Estimates, from a fitted model

ML-estimated band gap E_g [electron-volts]:
Ag3GaSe3 [R3c]: 1.40
CdAg4Si2Se7: 1.83
LaBePO: 1.79
Ga2CdZn4S8: 3.13
Tl2Co3SiFeS7: 1.31
ZnAsS: 1.61
cubic IrTiS [#216]: 0.58
MoO2.08F0.92: 1.89